Crystal & Space group & System & Method & Result \\
\hline
V$_{3}$S (vanadium sulfide) & Pm$\bar{3}$n, No. 223 & (110) surface plane & ML-r²SCAN & DFT-r2SCAN OH adsorption energy -2.39 eV \\
HfRh$_{6}$SiP$_{3}$ & P$\bar{6}$, No. 174 & (10$\bar{1}$1) surface plane & an ML model of the study of adsorption in HSE06 (starting from r2SCAN's structures) & adsorption energy E$_{ads}$ of OH calculated with the HSE06 hybrid functional -1.26 eV \\